| formula | symmetry | system | theory | remark | result |
|---|---|---|---|---|---|
| trigonal NaMg$_{2}$RhH$_{8}$ | P$\bar{3}$m1 | - | ML-HSE06 hybrid DFT | - | estimated bandgap 3.04 eV |
| monoclinic ScVTe$_{4}$ | P2/m | - | ML-HSE06 hybrid DFT | - | estimated bandgap 0.00 eV |
| hexagonal YZnIn | P$\bar{6}$2m | - | ML-r2SCAN meta-GGA | - | shear modulus 50 GPa |
| ZrPdS4 | P21/c | - | ML-r2SCAN+U | - | m$_{e}$* 0.79 m0 |
| a-SiLaO$_{x}$N$_{y}$ (Si:La = 66:34, O:N = 82:18) | - | - | ML-r2SCAN with HSE06's shift | a learned potential made the glass; this method failed a lab check | estimated Tauc optical gap 5.18 eV |
| hexagonal Sc$_{3}$Al$_{3}$Ge$_{2}$B$_{12}$(11$\bar{2}$0) surface | P6/mmm | - | ML-r2SCAN meta-GGA | - | work function 4.14 eV |
| Ce3BiO4 | P4/mmm | (102) surface | ML-r2SCAN meta-GGA | - | surface formation energy 0.71 J/m² |
| junction between β-Al$_{0.25}$In$_{0.5}$Ga$_{1.25}$O$_{3}$ and β-(Al$_{x}$Ga$_{1-x}$)$_{2}$O$_{3}$ (x = 0.125), strained to β-Al$_{0.25}$Ga$_{1.75}$O$_{3}$ (001) | - | - | an ML model of a dielectric-dependent hybrid + SOC | this method failed a lab check | VBO (first layer relative to the second layer) 0.21 eV |
| MgHf2O5 | Cmcm | S on O's site | ML-HSE06 hybrid DFT | further charges may be stable | (0/1-) charge transition level above the VBM 5.79 eV |
| Pt2O3 | R-3c | O migration by the interstitial mechanism, path: the easiest | ML-r2SCAN+U on a learned potential's paths | - | E$_{mig}$ 0.95 eV |
| a-B$_{0.06}$Te$_{0.65}$Se$_{0.29}$ | - | - | ML-r2SCAN+rVV10 | a learned potential made the glass | energy of formation from the elements 0.05 eV/atom |
| monoclinic Ac$_{4}$TiBr$_{5}$ | C2/m | - | ML-r2SCAN+U | - | free-carrier plasma frequency 1.34 eV |
| rhombohedral Ba$_{2}$Sr$_{2}$Ta$_{3}$SbO$_{12}$ | R3 | - | ML-PBEsol+U | - | high-frequency dielectric constant ε$_{∞}$ 6.51 |
| trigonal Y$_{2}$Pd$_{2}$IrAuHg$_{2}$(11$\bar{2}$0) surface | P3m1 | - | ML-r2SCAN+rVV10 | - | work function 4.07 eV |
| CaSc$_{2}$O$_{4}$(001) on a BaGeO$_{3}$(001) substrate | - | - | ML-r2SCAN+rVV10 | this method failed a lab check | ideal work of separation 0.98 J/m² |
| junction between Al$_{x}$Ga$_{1-x}$P (x = 0.8125) and GaAs$_{1-x}$P$_{x}$ (x = 0.875), strained to GaP (001) | - | - | ML-HSE06 + SOC | this method failed a lab check | CBO (second layer relative to the first layer) 0.50 eV |